Estimates, from a fitted model

# ML-estimated resistivity [μΩ cm]; ML-estimated melting temperature T_m [kelvin]
Ta2Ge 90 2531
MgPd2Y 24 1433
SnZn3 10 515
TlHfTiC 24 2177
DySi2Os 110 2074
CaPFe 110 1635
CeBCu2 57 1338
Ru0.94Cu0.06 11 2266
Ti5S4 140 2025
SrVSe3 470 1294
NdAl0.32Si1.68 [I41/amd, No. 141] 56 1627
Nb3P 110 2211
Ni3Pt2C 43 1403
Sn0.98Al0.02 21 497
Au2AlHo2 70 1628
DyGe2Cu [Immm, No. 71] 44 1304